Predictions of a model fitted to DFT for possibly hypothetical materials:

Q: What does ML-r2SCAN+rVV10 give for LaBi8Sb3Te20 [P-3m1] (temp. 300 K)?
A: The volumetric heat capacity at constant volume is 1.2 MJ/(m³ K).